Rough figures, taken from calculations and perturbed at random.

[approximate DFT-r2SCAN] The Em (3D) for vacancy-mediated Bi diffusion on the Si sublattice in diamond-cubic silicon (charge state -1, unpaired electrons: 2) (remark: If the spin changes on the way, to 0 unpaired electrons, the barrier in r2SCAN could be as low as 1.65 eV; If the spin changes on the way, to 0 unpaired electrons, the barrier in HSE06 could be as low as 1.52 eV) is about 1.34 eV.
The table lists the approximate DFT-HSE06 E_mig within the (1 0 0) plane for Ag hopping between interstitial positions in monoclinic hafnium dioxide (charge state +2, unpaired electrons: 1) as 3.58 eV.
The approximate DFT-HSE06 number for the Em (3D) of N hopping between interstitial positions in zinc-blende indium(III) phosphide (charge state 0, unpaired electrons: 1) (remark: In r2SCAN, at the highest saddle, a mostly filled level lies 0.20 eV above the host's conduction edge, so with that method's gap the defect may not hold this charge there) is about 1.35 eV.
Within approximate DFT-r2SCAN, the Em (3D) for Ta hopping between interstitial positions in diamond-cubic germanium (charge state +2, unpaired electrons: 3) comes to 1.15 eV.
For a system consisting of Mo hopping between interstitial positions in zinc-blende gallium(III) phosphide (charge state 0) (remark: If the spin changes on the way, to 4 unpaired electrons, the barrier in r2SCAN could be as low as 1.72 eV; If the spin changes on the way, to 4 unpaired electrons, the barrier in HSE06 could be as low as 1.74 eV; If the spin changes on the way, to 2 unpaired electrons, the barrier in r2SCAN in the smaller cell could be as low as 2.10 eV), the approximate DFT-r2SCAN Em (3D) is about 2.88 eV.
In this work, the E_mig within the (0 0 1) plane for vacancy-mediated In diffusion on the Ga sublattice in wurtzite gallium(III) nitride (charge state -3) at the approximate DFT-HSE06 level is 2.4 eV.
Q: What is the approximate DFT-HSE06 E_mig within the (0 0 1) plane for O hopping between interstitial positions in wurtzite aluminum nitride (charge state -2)? A: about 1.56 eV.
The predicted Em (3D) for Br hopping between interstitial positions in zinc-blende ZnS (charge state +1), using approximate DFT-HSE06, is 1.1 eV.
At the approximate DFT-HSE06 level, the E_mig within the (0 0 1) plane for Sn hopping between interstitial positions in 4H-silicon carbide (charge state +2) is 3.62 eV.
